Machine-learning estimates for known or invented materials:

ML-r2SCAN+U gives Sr3Er6Co2NiO15 [P4212] a largest phonon DOS gap of 18 cm⁻¹.
ML-r2SCAN+rVV10 gives hexagonal AsBaCa3Li4Sb3 [P63mc] a pressure derivative of the band gap of -44 meV/GPa.
ML-B3LYP, of the electrons alone, at long wavelengths gives tetragonal GeMg2S4 [I-42m] a birefringence δ of 0.059.
ML-r²SCAN predicts that orthorhombic Ca2Ge3Pt5 [Ibam] has a shear wave velocity of 1.58 km s⁻¹.
ML-HSE06 predicts that hexagonal BaO9Sn3Sr2 [P63/mmc] has a cell volume per atom of 14.0 Å3/atom.
ML-r2SCAN + SOC gives monoclinic AlLiP2Se6 [C2] a bandgap (r2SCAN, SOC included) of 2.19 eV.
ML-r²SCAN predicts that tetragonal Al2Ir2LiMnTi2 [P-4m2] has a CIELAB lightness L* of 77.7.
ML-r2SCAN+rVV10 with HSE06 band edges predicts that orthorhombic CaTiO3(100) on hexagonal ZnO(11-20) has a conduction-band offset (CaTiO3 minus ZnO) of 0.70 eV.
ML-r²SCAN gives tetragonal Ag4CuSc5 [P4/mmm] (remark: probably metallic, and in good metals electrons carry most of the heat) a minimum lattice thermal conductivity κ_min of 0.740 W/mK.
ML-r²SCAN gives cubic ordered Sr0.5Ca0.5Au [Fm-3m] a lowest bulk plasmon energy of 9.5 eV.
ML-r²SCAN gives Mg8TiNi5Ag2Ru6 [Cmmm] an elastic constant C33 of 193 GPa.
ML-r²SCAN predicts that monoclinic Bi2O12PdS4 [P21/c] has a wavenumber ν̃ of the most intense IR line of 950 cm⁻¹.
ML-r²SCAN predicts that cubic double perovskite Ba2HoO6Ta (remark: 4f levels left out) has a predicted slope of the minimum direct gap vs. ln(V/V0) of -2.45 eV.
ML-r²SCAN gives orthorhombic ordered YSe0.25S0.75 [Cmmm] a lowest free-carrier plasma energy of 3.59 eV.
ML-r²SCAN predicts that hexagonal Ag6Ba3Ir13Mn2 [P63/mmc] (remark: probably metallic, and in good metals electrons carry most of the heat) has a minimum lattice thermal conductivity κ_min of 0.611 W/mK.
ML-r2SCAN + SOC gives orthorhombic BH4K [Pbcn] a hole-band spin splitting of 0.00 meV.
ML-r²SCAN predicts that orthorhombic B3Ni [Fmmm] has a solar-weighted absorptance of an optically thick sample of 49.9 %.
ML-r²SCAN predicts that orthorhombic Ga7MgSn5 [Imm2] has an optical reflectivity R at 550 nm of 82.2 %.
ML-r²SCAN gives monoclinic Mo3Ni6Pt4Ta [P2/m] an elastic constant C44 of 120.6 GPa.
ML-r2SCAN+rVV10 predicts that rhombohedral Be4Se5Zn [R3m] has an electron effective mass along c of 0.64 m₀.
ML-r2SCAN with HSE06 band edges predicts that CuAl/CdZnTe2(001) (remark: this method failed a lab check) has a p-SBH of 0.87 eV.
ML-r²SCAN predicts that BiZrIrO6 [P-31c] has an unsigned degree of spin polarisation at EF of 85.0 %.
ML-r²SCAN predicts that trigonal Ag2S6ScZr2 [P-31m] has a root-mean-square Fermi velocity of 3.46 ×10⁵ m/s.
ML-r²SCAN predicts that monoclinic BaCrK3 [C2/m] has an elastic constant C13 of 1 GPa.
ML-r²SCAN predicts that cubic Mn2Pt15Sc2Zn [Pm-3] has an unsigned degree of spin polarisation at EF of 4.9 %.
ML-r2SCAN+U shifted to the HSE06 gap predicts that monoclinic Fe3K3O16P4 [C2/c] has an index of refraction at 589 nm of 1.75.
ML-r2SCAN+U shifted to the HSE06 gap gives triclinic Co2NiO24P6Ti3 [P1] an optical anisotropy Δn (589 nm) of 0.039.
ML-r²SCAN predicts that tetragonal CaSbSi2 [P4/nmm] has a total DOS at the Fermi energy of 0.353 per eV per atom.
ML-r2SCAN+rVV10 with HSE06 band edges gives substitutional nitrogen on the selenium site (N(Se)) in monoclinic Ag2CdSe2SiTe2 [C2] (at the chemical potential limit most favorable to the defect) (remark: further charges may be stable) a formation energy in the -1 charge state with the Fermi level at the valence band maximum of 3.59 eV.
ML-r²SCAN predicts that tetragonal As2AuSc [P4/nmm] has a reflectance R(λ_dip) of 52.1 %.
ML-r2SCAN with HSE06 band edges predicts that Pd2As/SiGe(001) (remark: this method failed a lab check) has a p-SBH of 0.27 eV.
ML-r2SCAN+U predicts that BaBi3Fe3SnO12 [R3] (at 300 K) has an isochoric volumetric heat capacity of 2.62 MJ/(m³ K).